formula, symmetry, system, functional, remark, result
MoS2 (0001) [R3m]/InGaAs2 (100) [P-4m2] [zincblende (110)] stack, -, -, ML-r2SCAN+rVV10, this method failed a lab check, ideal work of separation 0.25 J m⁻²
Ni3Ti gate on amorphous ZrO2, -, -, ML-r²SCAN, a learned potential made the glass, unrelaxed work of adhesion 2.80 J m⁻²
amorphous Hf0.7Tb0.3O1.85/4H-SiC gate stack, -, -, ML-r2SCAN with hybrid band edges, a learned potential made the glass; this method failed a lab check; 4f levels left out, ΔEc (Hf0.7Tb0.3O1.85 relative to 4H-SiC) 0.64 eV
triclinic Ba24BeTi5O36 (2-10), "P-1, no. 2", -, ML-r²SCAN, -, ionisation energy 3.12 eV
monoclinic P9H7AgBF4N7, "P2_1/m, no. 11", -, ML-r2SCAN+rVV10, -, effective mass of electrons 4.4 m_0
hexagonal In13Ti3Ge2 (10-10), "P-6m2, no. 187", -, an ML model of the study of adsorption in HSE06 (starting from r2SCAN's structures), -, C adsorption energy (HSE06) 2.96 eV
interface of Si0.5Ge0.5 with Si0.5Ge0.375Sn0.125 (substrate: Sb0.75Sn0.25(001)), -, -, ML-HSE06+SOC, this method failed a lab check, electron barrier from Si0.5Ge0.5 into Si0.5Ge0.375Sn0.125 0.17 eV
tetragonal KPtN (210), "P4_2/mmc, no. 131", -, ML-r²SCAN, -, workfunction 2.84 eV
triclinic silver(I) disulfate, "P-1, no. 2", -, ML-r²SCAN, -, effective mass (holes) 5.8 m_0
orthorhombic Bi8Te3SeS4Cl8, "Pnma, no. 62", -, ML-r2SCAN+rVV10, -, estimated Eg 1.59 eV
monoclinic CaYAlTiS6, "Cm, no. 8", -, ML-DD-RSH-CAM with spin-orbit coupling, -, estimated Eg 2.01 eV
Na2GaBO4, P-1, "neutral B vacancy, B-rich", ML-r2SCAN+rVV10, -, formation energy E_f 10.01 eV